These calculated values have been blurred a little, so none is exact

Within approximate HSE06, the Y_{Sn}-Ga_{Sn} associate in alpha-SnO is found to have a transition level below conduction band (+2/0) of 0.16 eV.
The C_{O}-C_{O} associate in monoclinic HfO2 was studied in approximate HSE06 (remark: a level of C_O–C_O may be missing), where its binding energy (positive if they attract) (C_O(-2) + C_O(-2) → C_O–C_O(-4)) equals -1.1 eV.